| formula | symmetry | method | me* [m_e] |
|---|---|---|---|
| Li6SeS3 | R-3, #148 | ML-r2SCAN | 0.61 |
| CrTl2P4O12 | I-4, #82 | ML-r2SCAN | 5.3 |